NiGe(001) contact on Sc₂S₃(001) by ML-r²SCAN+rVV10 with HSE06 band edges (remark: this method failed a lab check) → n-type Schottky barrier height 0.28 eV
Ba6Sb2PN (Amm2) by ML-r²SCAN+rVV10 → electron band mass 0.43 m_e
Sc₂Ge₂O₇ (P2₁/c) by ML-r²SCAN+rVV10 → estimated energy gap 4.74 eV
barium magnesium aluminum germanide Ba₈Mg₄Al₃Ge₂₁ (Pbcn) by ML-r²SCAN → shear modulus μ 35.5 GPa